Formula & Symmetry & Case & Method & Defect formation energy E_form of a closely spaced antisite pair [eV] \\
\hline
SrAl5FeNi6Pt2 & C2/m & Al and Ni on each other's sites, charge: 0 & ML-r²SCAN & 0.83 \\
TaIrSr₂O₆ & #194 & one strontium and one oxygen atom with their lattice sites swapped, charge: 0 & ML-r²SCAN & 9.08 \\
Hg₂CdBaTe₂S₂ & #215 & one cadmium and one mercury atom with their lattice sites swapped, charge: 0 & ML-r²SCAN+rVV10 & -0.11 \\
mercuric selenide (HgSe) & #216 & one mercury and one selenium atom with their lattice sites swapped, charge: 0 & ML-r²SCAN+rVV10 & 2.61 \\
La₈SbAsI₂O₈ & #2 & one iodine and one lanthanum atom with their lattice sites swapped, charge: 0 & ML-r²SCAN+U & 5.09 \\
Cu₃Mn & #59 & one manganese and one copper atom with their lattice sites swapped, charge: 0 & ML-r²SCAN & 0.29 \\
Ag₂NbLu & #123 & one niobium and one lutetium atom with their lattice sites swapped, charge: 0 & ML-r²SCAN & 0.96 \\
AuGe & #194 & one gold and one germanium atom with their lattice sites swapped, charge: 0 & ML-r²SCAN & 0.69 \\